AgAsS₂ in C2/c
functional: ML-HSE06 with spin-orbit coupling where it matters, averaged at 300 K, over all directions
direction-averaged hole mass from HSE06: 1.18 m_0